crystal, symmetry, system, method, remark, result
ZrO2–crystalline YW interface, -, -, ML-DFT (r2SCAN), a learned potential made the glass, unrelaxed work of separation 4.37 J/m²
CsRbGdLuO4, P2/m, -, ML-r²SCAN+rVV10, -, shear modulus 50 GPa
TiTe2/ML BiOI contact, -, -, ML-r²SCAN+rVV10 with HSE06 band edges, this method failed a lab check, electron barrier 0.18 eV
(10-12)-oriented Ti2SiC MAX phase surface, -, -, ML-DFT (PBEsol), -, work function 3.41 eV
Pb3La2Sn3S12, No. 26, -, ML-r²SCAN+rVV10, -, mean electron effective mass 0.36 m_e
LuMg(110) (Pm-3m) deposited on SiC(110) (F-43m), -, -, ML-r²SCAN+rVV10, this method failed a lab check, work of separation 3.45 J/m²
Ba0.8Zr0.2O1.2/GaN interface, -, -, ML-r²SCAN with hybrid band edges, a learned potential made the glass; this method failed a lab check, electron barrier 1.15 eV
(1 1 0)-oriented MnZnSc surface, No. 139, -, ML-DFT (r2SCAN), -, work function 3.93 eV
(1 0 -1)-oriented Mg4TiN4 surface, No. 2, -, ML-DFT (r2SCAN), -, ionization energy 4.10 eV
Ca3YS4, No. 65, "pair of Ca_S and S_Ca antisite defects, charge: 0", ML-DFT (r2SCAN), -, energy to exchange two nearby atoms 8.18 eV
amorphous Ge51Se49 (at.%), -, -, ML-r²SCAN with HSE06's shift, a learned potential made the glass; this method failed a lab check, predicted Tauc gap 0.82 eV
Ca3YIrW2O12, R3, -, ML-DFT (r2SCAN), without LO-TO splitting, highest zone-center phonon frequency 855 cm-1
"R-3m Pt3Te4(0001) on Fm-3m CaSe(100), fit 2", -, -, ML-r²SCAN+rVV10 with HSE06 band edges, this method failed a lab check, electron barrier 2.19 eV
Cu2GaAlTe4, No. 82, Mg substituting for Al (Mg_Al), ML-hybrid DFT (HSE06), further charges may be stable, transition level above valence band (0/-1) 0.04 eV
"a-SiO2/(Pb,Al)Ox/a-HfO2 (Pb:Al = 75:25 in the interlayer)", -, -, ML-DFT (r2SCAN), a learned potential made the glass; this method failed a lab check; the HfO2 is largely crystalline, threshold shift -0.753 V
2L-BiHCl, -, -, ML-r²SCAN+rVV10, this method failed a lab check, work of separation 0.276 J/m²